{"formula": "amorphous Si51Al25Y24 oxynitride with 46% N", "xc": "ML-r²SCAN", "remark": "a learned potential made the glass", "dielectric constant κ (static)": 10.9}
{"formula": "monoclinic AgB₂PO₆", "sg": "C2/c", "xc": "ML-r2SCAN+U", "electronic contribution to the dielectric constant": 2.82}
{"formula": "monoclinic ordered CuGaSe₀.₅S₁.₅", "sg": "C2", "case": "N replacing S", "xc": "ML-DD-RSH-CAM", "remark": "further charges may be stable", "(-/0) charge transition level above the VBM [eV]": 1.06}
{"formula": "tetragonal Cr₇Ge", "sg": "I4/mmm", "xc": "ML-r²SCAN", "shear modulus of elasticity [GPa]": 103}
{"formula": "monoclinic Ti₄Co₂P₂W₆O₃₃", "sg": "P2₁/c", "xc": "ML-r2SCAN+U and HSE06", "static k value": 16.6}
{"formula": "cubic elemental tantalum", "sg": "Im3̄m", "case": "dilute Cu impurity", "xc": "ML-r²SCAN", "enthalpy of solution from the pure element [eV]": 0.69}
{"formula": "a-Tb₀.₈Mg₀.₂O₁.₄/4H-SiC heterojunction", "xc": "ML-r2SCAN with hybrid band edges", "remark": "a learned potential made the glass; this method failed a lab check; 4f levels left out", "ΔEc (barrier for electrons) [eV]": -0.16}
{"formula": "amorphous Ge26Se55Te19", "xc": "ML-r2SCAN+D3", "remark": "a learned potential made the glass", "predicted E_gap (excl. tail states) [eV]": 1.47}
{"formula": "interface of β-Ga₀.₅Al₁.₅O₃ with β-Ga₀.₇₅Al₁.₂₅O₃, (001) orientation, at the in-plane lattice constant of β-Al₀.₅Ga₁.₅O₃", "xc": "an ML model of a dielectric-dependent hybrid with spin–orbit coupling", "remark": "this method failed a lab check", "conduction band offset Ec(β-Al₁.₂₅Ga₀.₇₅O₃) − Ec(β-Al₁.₅Ga₀.₅O₃) [eV]": -0.18}
{"formula": "triclinic NaPO₂F₂", "sg": "P1̄", "xc": "ML-r²SCAN", "r2SCAN electronic dielectric constant": 2.00}
{"formula": "(11̄1)-oriented triclinic V₄CoCuO₁₂ surface", "sg": "P1", "xc": "ML-r2SCAN+U", "γ_surf [J/m2]": 0.52}
{"formula": "TiN(001) on Pd2Si(0001) (Fe2P structure)", "xc": "ML-r2SCAN+rVV10", "remark": "this method failed a lab check", "separation work [J/m2]": 1.81}
{"formula": "orthorhombic Cr₆MnLiSr₃O₁₄", "sg": "Pma2", "case": "at 300 K", "xc": "ML-r2SCAN+U", "isotopically pure lattice thermal conductivity [W/m·K]": 3.8}
{"formula": "Ta2V3Ge", "sg": "Cmcm", "case": "(111) surface", "xc": "ML-r²SCAN", "work function [eV]": 4.06}
{"formula": "cubic iridium", "sg": "Im3̄m", "case": "dilute Mg impurity", "xc": "ML-r²SCAN", "enthalpy of solution from the pure element [eV]": -0.84}
{"formula": "a-Te₀.₄₅Sb₀.₂₂Sn₀.₂₁Se₀.₁₂", "xc": "ML-r2SCAN with HSE06's shift", "remark": "a learned potential made the glass; this method failed a lab check", "predicted Tauc optical gap [eV]": 0.60}
{"formula": "Cd (0001)/LaInO₃ (100) interface", "xc": "ML-r2SCAN+rVV10", "remark": "this method failed a lab check", "separation work [J/m2]": 0.80}
{"formula": "Ti8Pb", "sg": "I4/mmm", "xc": "ML-r²SCAN", "shear modulus of elasticity [GPa]": 44.5}
{"formula": "orthorhombic ordered Mg₀.₇₅Hg₀.₂₅O", "sg": "Cmmm", "case": "N replacing O", "xc": "ML-HSE06", "remark": "further charges may be stable", "(-/0) charge transition level above the VBM [eV]": 0.97}
{"formula": "Co2FeN3", "sg": "Imm2", "case": "(010) surface", "xc": "an ML model of the study of adsorption in HSE06+D4 (starting from r2SCAN's structures)", "ΔE_ads(OH) at the HSE06-D4 level [eV]": 0.18}
{"formula": "CoSn2 on AlAs(110)", "xc": "ML-r2SCAN with HSE06 band edges", "remark": "this method failed a lab check", "Schottky barrier Φn [eV]": 0.94}
{"formula": "tetragonal Ra₅B₄TeO₁₄", "sg": "P4/mnc", "xc": "ML-r²SCAN", "static k value": 13.4}
{"formula": "orthorhombic nickel rhodite", "sg": "Pnma", "xc": "ML-r2SCAN+U", "shear modulus of elasticity [GPa]": 78}
{"formula": "amorphous Zr42Ge12Te30Se16", "xc": "ML-r2SCAN+rVV10", "remark": "a learned potential made the glass", "per-atom formation energy [eV atom⁻¹]": -0.78}
{"formula": "amorphous SiO₂/HfO₂ with a mixed-oxide dipole layer (50% Ac, 50% Tc)", "xc": "ML-r²SCAN", "remark": "a learned potential made the glass; this method failed a lab check; the HfO2 is largely crystalline", "ΔVT [V]": -0.491}
{"formula": "Ga3Ca on amorphous Al2O3", "xc": "ML-r²SCAN", "remark": "a learned potential made the glass; this method failed a lab check", "effective metal work function [eV]": 3.36}
{"formula": "hexagonal ordered Zn₀.₅Cd₀.₅Sb₂F₁₂", "sg": "P6₃mc", "xc": "ML-r2SCAN and r2SCAN+rVV10", "static k value": 4.77}
{"formula": "orthorhombic AlInN₂ (010) [wurtzite (10-10)]/monoclinic YTaO₄ (010) interface", "xc": "ML-r2SCAN+rVV10", "remark": "this method failed a lab check", "ideal work of separation (W_sep) [J/m2]": 1.12}
{"formula": "Ra3Ac(BO3)3", "sg": "R-3", "xc": "ML-r²SCAN", "bulk modulus B0 [GPa]": 63}
{"formula": "a-Te₀.₆₈In₀.₁₂Se₀.₁₁Sb₀.₀₉", "xc": "ML-r2SCAN+rVV10", "remark": "a learned potential made the glass", "E-modulus [GPa]": 21.5}
{"formula": "cubic GeOS", "sg": "P2₁3", "case": "at 300 K", "xc": "ML-r²SCAN", "isotopically pure lattice thermal conductivity [W/m·K]": 1.84}